Approximate values from a learned model (not first-principles results)

formula, symmetry, functional, electronic dielectric constant
IrIn2O5, P-1, ML-HSE06 hybrid DFT, 6.03
TiCu2F8, C2/m, ML-r²SCAN and HSE06, 2.54
VLaSbO6, C2/c, ML-HSE06 hybrid DFT, 4.11
CaSiN2, R-3m, ML-HSE06 hybrid DFT, 5.19
Mg3Be2O2N2, R-3m, ML-HSE06 hybrid DFT, 3.60
Zn2OS, Pmmn, ML-HSE06 hybrid DFT, 5.24
Rb2CdHf2O6, R-3m, ML-r2SCAN meta-GGA, 3.67
ThBa3S5, I4/mcm, ML-r²SCAN and r²SCAN+rVV10, 5.39
PtInSe, P-1, ML-r²SCAN and r²SCAN+rVV10, 21.5
NbLuRa2O6, P2_1/c, ML-r²SCANh, 4.38
Bi5Y9Sm6O30, Ccce, ML-r2SCAN meta-GGA, 4.52
MoSc6O12, R-3, ML-HSE06 hybrid DFT, 4.66
LiPtAsS2, P21, ML-HSE06 hybrid DFT, 8.7
CaP2O4, P4_2/mbc, ML-r2SCAN meta-GGA, 2.94
Mn2Si3O8, P6_3mc, ML-HSE06 hybrid DFT, 3.12
Zn2AsBr, I-42d, ML-HSE06 hybrid DFT, 6.06